ML estimates for real and hypothetical materials.

Within ML-HSE06, Rb$_{3}$CsO$_{8}$ (space group I-42m, No. 121) is found to have a predicted band gap of 2.35 eV.
Within ML-HSE06, GeS (germanium monosulfide) (space group P2$_{1}$2$_{1}$2$_{1}$, No. 19) is found to have a predicted band gap of 1.72 eV.
Within ML-HSE06, Al$_{2}$InHgAs$_{3}$Se (space group Pmm2, No. 25) is found to have a predicted band gap of 1.33 eV.
Within ML-HSEsol, RuNi$_{2}$Ga$_{2}$ZnS$_{6}$ (space group P2/m, No. 10) is found to have a predicted band gap of 1.06 eV.
CrCuBaF$_{7}$ (space group C2, No. 5) was studied in ML-HSE06, where its predicted band gap equals 4.31 eV.
BeNaSb (space group R32, No. 155) was studied in ML-HSE06, where its predicted band gap equals 1.48 eV.
SrZnTiO$_{4}$ (space group P2$_{1}$/c, No. 14) was studied in ML-HSE06, where its predicted band gap equals 5.26 eV.
Within ML-HSE06, C18H30O24Ag3 (space group C2) is found to have a predicted band gap of 4.09 eV.
W$_{2}$V$_{2}$O$_{11}$ (space group C2/m, No. 12) was studied in ML-HSE06, where its predicted band gap equals 2.35 eV.
Co$_{8}$Pu$_{3}$CeO$_{20}$ (space group Cmcm, No. 63) was studied in ML-HSE06, where its predicted band gap equals 2.06 eV.
Within ML-HSE06, Cs2NiP2S6 (space group P21/c) is found to have a predicted band gap of 3.18 eV.
Within ML-HSE06, AlInBaGe$_{2}$ (space group P4bm, No. 100) is found to have a predicted band gap of 0.00 eV.
Within ML-HSEsol, Cs4Be6Cd3P12 (space group P21212) is found to have a predicted band gap of 1.51 eV.
Within ML-HSE06, ZrCs$_{2}$I$_{4}$H$_{2}$ (space group I4/mmm, No. 139) is found to have a predicted band gap of 2.61 eV.
Within ML-HSE06, BaSr2Te3 (space group C2) is found to have a predicted band gap of 2.42 eV.
La$_{2}$O$_{4}$ (space group P3$_{1}$21, No. 152) was studied in ML-DD-r2SCANH with spin-orbit coupling, where its predicted band gap equals 6.36 eV.
Ta$_{2}$Ba$_{2}$Rb$_{3}$Cs$_{2}$O$_{8}$F$_{3}$ (space group C2, No. 5) was studied in ML-DD-RSH-CAM with spin-orbit coupling, where its predicted band gap equals 7.42 eV.
Sr2InGaS5 (space group Cmc21) was studied in ML-HSE06, where its predicted band gap equals 2.82 eV.
GaCu$_{2}$YbSr$_{2}$O$_{7}$ (space group Pc, No. 7) was studied in ML-HSE06, where its predicted band gap equals 3.25 eV.
Within ML-HSE06, SrB$_{2}$C$_{2}$ (space group I4/mcm, No. 140) is found to have a predicted band gap of 0.82 eV.
Within ML-HSE06, Ti$_{8}$WGa$_{7}$O$_{28}$ (space group P1, No. 1) is found to have a predicted band gap of 1.55 eV.
K$_{5}$TeSe$_{2}$ (space group I4/m, No. 87) was studied in ML-G0W0 with spin-orbit coupling, where its predicted band gap equals 2.08 eV.
In$_{4}$GeS$_{4}$ (space group Pa-3, No. 205) was studied in ML-HSE06, where its predicted band gap equals 2.12 eV.
Sr$_{5}$AsF$_{4}$ (space group F-43m, No. 216) was studied in ML-HSE06 with spin-orbit coupling, where its predicted band gap equals 0.00 eV.
Tl$_{3}$Al$_{5}$Cs$_{3}$As$_{3}$Se$_{9}$ (space group P2$_{1}$, No. 4) was studied in ML-HSE06, where its predicted band gap equals 2.04 eV.
Ti$_{19}$N$_{20}$ (space group Pmmm, No. 47) was studied in ML-HSE06, where its predicted band gap equals 0.00 eV.
Al$_{2}$CaTe$_{4}$ (space group R-3m, No. 166) was studied in ML-HSE06, where its predicted band gap equals 1.14 eV.
IrOsSiGe$_{7}$ (space group Pc, No. 7) was studied in ML-DD-r2SCANH with spin-orbit coupling, where its predicted band gap equals 0.54 eV.
Within ML-HSE06, Cd$_{2}$Rb$_{4}$HSCl$_{7}$ (space group P6$_{3}$mc, No. 186) is found to have a predicted band gap of 4.26 eV.
Within ML-HSE06, Ta3SBr6Cl (space group P3m1) is found to have a predicted band gap of 1.58 eV.
Within ML-HSE06, C10H10N2O7S2Co2 (space group C2/c) is found to have a predicted band gap of 3.47 eV.
Within ML-G0W0 with spin-orbit coupling, CdAl$_{2}$Se$_{4}$ (cadmium aluminum selenide) (space group I4/m, No. 87) is found to have a predicted band gap of 3.46 eV.